Compound, Symmetry, System, Theory, Remark, (+/0) thermodynamic transition level above the valence band edge [eV]
GaAlO3, R32, Rh on Al's site, ML-r²SCAN with HSE06 band edges, further charges may be stable, 1.9
SmTaO4 (samarium tantalum oxide), "P2/c, no. 13", vacancy on the O sublattice (V_O), ML-DD-RSH-CAM, further charges may be stable; 4f levels left out, 4.6
ordered Mg0.25Zn0.75O, "R3m, no. 160", Mg on the Zn site (Mg_Zn), ML-r²SCAN with HSE06 band edges, further charges may be stable, 0.1
CdBeTe2 (cadmium beryllium telluride), "I-42d, no. 122", substitutional Ni on the Cd site (Ni_Cd), ML-HSE06, further charges may be stable, 0.0
SrGa2As2 (strontium gallium arsenide), "P2/m, no. 10", substitutional Se on the As site (Se_As), ML-HSE06, further charges may be stable, 0.8
CsTaB2O6, Pmn21, Au on B's site, ML-DD-RSH-CAM, further charges may be stable, 3.0
InAlS3 (indium aluminum sulfide), "Cmc21, no. 36", substitutional Mg on the In site (Mg_In), ML-r²SCAN+rVV10 with HSE06 band edges, further charges may be stable, 0.4
ZnGeN2, "Pna21, no. 33", vacancy on the N sublattice (V_N), ML-DD-RSH-CAM, further charges may be stable, 3.2
PtSi3P2, "P1, no. 1", substitutional C on the P site (C_P), ML-HSE06, further charges may be stable, 0.0
Mg6SeS5, "C2/m, no. 12", substitutional Cr on the Mg site (Cr_Mg), ML-HSE06, further charges may be stable, 1.5
ordered W0.5Mo0.5Se2, "P-6m2, no. 187", substitutional F on the Se site (F_Se), ML-HSE06, further charges may be stable, 0.6
Ca2Ge3O8, "C2/m, no. 12", substitutional Er on the Ca site (Er_Ca), ML-HSE06, further charges may be stable; 4f levels left out, 5.0
K2Pb2Te3 (potassium lead telluride), "C2/c, no. 15", vacancy on the K sublattice (V_K), ML-r²SCAN+rVV10 with HSE06 band edges, further charges may be stable, 0.1
Ge2SiF8, "C2/m, no. 12", Si self-interstitial (Si_i), ML-r²SCAN with HSE06 band edges, further charges may be stable, 3.4
antifluorite Li2O, -, substitutional Cu on the Li site (Cu_Li), ML-HSE06, further charges may be stable, 1.7
K3BAs2, "C2/c, no. 15", K self-interstitial (K_i), ML-HSE06, further charges may be stable, 2.0
Na2HgGe2S5, "Cm, no. 8", substitutional La on the Hg site (La_Hg), ML-HSE06, further charges may be stable, 2.1
langasite-type Ca3Al3NbSi2O14, -, substitutional Ga on the Al site (Ga_Al), ML-HSE06, further charges may be stable, 0.9
TiNb3O6 (titanium niobium oxide), "R-3, no. 148", substitutional Br on the O site (Br_O), ML-DD-RSH-CAM, further charges may be stable, 1.1
PbAlF5 (lead aluminum fluoride), "I4/m, no. 87", substitutional Bi on the Pb site (Bi_Pb), ML-r²SCAN with HSE06 band edges, further charges may be stable, 4.9
ordered In0.5Ga1.5O3, "P-1, no. 2", substitutional Si on the Ga site (Si_Ga), ML-HSE06, further charges may be stable, 3.7
Na2W2O7 (sodium tungsten oxide), "P-1, no. 2", substitutional vanadium on the W site, ML-DD-RSH-CAM, further charges may be stable, 2.5
YZnPO, "P4/nmm, no. 129", Y on the Zn site (Y_Zn), ML-r²SCAN with HSE06 band edges, further charges may be stable, 1.7
Zn2VN3 (zinc vanadium nitride), "Cmc21, no. 36", substitutional Ni on the Zn site (Ni_Zn), ML-HSE06, further charges may be stable, 0.6